These calculated values have been blurred a little, so none is exact

With approximate HSE, we obtain for a complex of a Li substitutional on Al and an Y substitutional on Al (Li<sub>Al</sub>–Y<sub>Al</sub>) in AlN (aluminium nitride) (remark: the host may rearrange around Li_Al–Y_Al(+2)) a binding energy (positive if they attract) (Fermi level at the valence band's top) of 1.08 eV.